| crystal | method | remark | static dielectric constant |
|---|---|---|---|
| a-BCN (atomic ratio B:C:N = 44:7:49, mass density 3.114 g cm⁻³) | ML-DFT (r2SCAN) | a learned potential made the glass | 8.2 |